| Formula | Symmetry | Case | Method | Remark | VBM depth below vacuum [eV] |
|---|---|---|---|---|---|
| MgB$_{4}$S$_{7}$ | Pmn2$_{1}$ | (010) surface, from the bulk band edges | ML-DFT (r2SCAN) | - | 6.2 |
| Pr$_{2}$O$_{2}$(O$_{2}$) | C2/m | (131) surface, from the bulk band edges | ML-hybrid DFT (HSE06) | 4f levels left out | 6.1 |
| post-titanite CaGe$_{2}$O$_{5}$ | - | (201) surface, from the bulk band edges | ML-DFT (r2SCAN) | - | 7.3 |
| Fe$_{6}$MoO$_{12}$ | R-3 | (11-20) surface, from the bulk band edges | ML-hybrid DFT (HSE06) | - | 7.0 |
| RbNa$_{2}$VS$_{4}$ | I-42m | (110) surface, from the bulk band edges | ML-r2SCAN+rVV10 | - | 5.0 |
| Sr$_{2}$Gd$_{2}$B$_{4}$H$_{25}$N$_{3}$ | P-1 | (100) surface, from the bulk band edges | ML-hybrid DFT (HSE06) | - | 6.9 |
| C$_{2}$H$_{4}$CdN$_{8}$O$_{2}$ | P-1 | (121) surface, from the bulk band edges | ML-DFT (r2SCAN) | - | 6.7 |
| SrLaAl$_{3}$O$_{7}$ | P2$_{1}$ | (110) surface, from the bulk band edges | ML-DFT (r2SCAN) | - | 6.6 |
| Bi$_{2}$O$_{2}$(SO$_{4}$) | Ccce | (011) surface, from the bulk band edges | ML-hybrid DFT (HSE06) | - | 7.2 |
| trirutile-type magnesium tantalate | - | (211) surface, from the bulk band edges | ML-hybrid DFT (HSE06) | - | 8.4 |
| niobium pentoxide (Nb$_{2}$O$_{5}$) | P2$_{1}$/m | (001) surface, from the bulk band edges | ML-r2SCAN+rVV10 | - | 9.1 |
| Ba$_{2}$TeF$_{2}$ | I4/mmm | (101) surface, from the bulk band edges | ML-r2SCAN+rVV10 | - | 3.6 |
| ScGa$_{2}$N$_{3}$ | Cmc2$_{1}$ | (010) surface, from the bulk band edges | ML-DFT (r2SCAN) | - | 5.1 |
| CaPbO3 | Pnma | (100) surface, from the bulk band edges | ML-DFT (r2SCAN) | - | 6.7 |
| SrVO$_{2}$(PO$_{4}$) | P2$_{1}$/c | (10-2) surface, from the bulk band edges | ML-DFT (r2SCAN) | - | 7.6 |
| Bi$_{4}$MoWO$_{12}$ | P2$_{1}$/c | (010) surface, from the bulk band edges | ML-hybrid DFT (HSE06) | - | 7.3 |